A fitted model's guesses for possibly hypothetical materials.

Crystal & Space group & Theory & Remark & Estimated onset above band gap [eV] \\
\hline
LiV(HPO4)2 & P21212 & ML-r2SCAN+U shifted to the HSE06 gap & - & 0.169 \\
CaMo3(SrS3)4 & P1 & ML-r2SCAN+U shifted to the HSE06 gap & - & 0.089 \\
RbSrBO3 & P1, triclinic & ML-r2SCAN shifted to the HSE06 gap & - & 0.967 \\
CuH34C34N3ClO7 & P21, monoclinic & ML-r2SCAN+rVV10 shifted to the HSE06 gap & - & 0.616 \\
Rb3H6TeO6Br3 & R-3c, rhombohedral & ML-r2SCAN shifted to the HSE06 gap & - & 0.097 \\
Zn2TaVO6 & P21/m & ML-r2SCAN+U shifted to the HSE06 gap & - & 0.255 \\
Ta3SBr6Cl & P3m1, trigonal & ML-r2SCAN+rVV10 shifted to the HSE06 gap & - & 0.011 \\
TlIBr & I4/mmm, tetragonal & ML-r2SCAN shifted to the HSE06 gap + SOC & - & 0.219 \\
Ca12SiGe3Se19 & Amm2 & ML-r2SCAN+rVV10 shifted to the HSE06 gap & - & 0.248 \\
C10H6Br4Cl2BeN2 & P-4b2 & ML-r2SCAN+rVV10 shifted to the HSE06 gap & - & 0.088 \\
C9H19CuN4O5 & Cc & ML-r2SCAN+rVV10 shifted to the HSE06 gap & - & 0.127 \\
Ca2ErRuO6 & Fm-3m, cubic & ML-r2SCAN shifted to the HSE06 gap & 4f levels left out & 0.775 \\
KRbLa2Nb2Al2O12 & Pc, monoclinic & ML-r2SCAN shifted to the HSE06 gap + SOC & - & 0.368 \\
BaBi6O4(AsO4)4 & P-1, triclinic & ML-r2SCAN shifted to the HSE06 gap & - & 0.110 \\
Ra2CoNpO6 & I4/mmm & ML-r2SCAN+U shifted to the HSE06 gap & - & 0.358 \\
KRbCu2Br4 & P1, triclinic & ML-r2SCAN shifted to the HSE06 gap + SOC & - & 0.228 \\
KSr2Li2UHS7 & P-1 & ML-r2SCAN+rVV10 shifted to the HSE06 gap & - & 0.282 \\
C13H9N2O3ReS & P-1, triclinic & ML-r2SCAN+rVV10 shifted to the HSE06 gap & - & 0.041 \\
Cs2Ca6NbAgSe3S7 & P21/c, monoclinic & ML-r2SCAN+rVV10 shifted to the HSE06 gap & - & 0.265 \\
BaPtO(PO4) & C2/c, monoclinic & ML-r2SCAN shifted to the HSE06 gap & - & 0.000 \\
BC4PN4F2 & Pbcm & ML-r2SCAN shifted to the HSE06 gap & - & 0.061 \\
Pr3Nd3S2O6 & P1, triclinic & ML-r2SCAN shifted to the HSE06 gap & 4f levels left out & 0.237 \\
SrTiF5 & C2/c, monoclinic & ML-r2SCAN+U shifted to the HSE06 gap & - & 2.125 \\
Li4TiGeSe3S3 & P21/c, monoclinic & ML-r2SCAN shifted to the HSE06 gap & - & 0.144 \\
K3Rb6GdNp2Br12Cl6 & R3 & ML-r2SCAN+rVV10 shifted to the HSE06 gap & - & 0.939 \\
GaAg2Te4F25 & Pccn, orthorhombic & ML-r2SCAN shifted to the HSE06 gap & - & 0.193 \\
K2CaCl6 & R-3, rhombohedral & ML-r2SCAN+rVV10 shifted to the HSE06 gap & - & 0.025 \\
K2BaCd2H8 & R-3m, rhombohedral & ML-r2SCAN shifted to the HSE06 gap & - & 0.262 \\
Rb3Lu2Br9 & R-3c & ML-r2SCAN+rVV10 shifted to the HSE06 gap & - & 0.173 \\
anti-PbCl2-type Rb2S & - & ML-r2SCAN+rVV10 shifted to the HSE06 gap & - & 0.190 \\
C12H19POZn & P-1, triclinic & ML-r2SCAN+rVV10 shifted to the HSE06 gap & - & 0.070 \\
K2Cu(CO3)2 & C2/m, monoclinic & ML-r2SCAN shifted to the HSE06 gap & - & 0.119 \\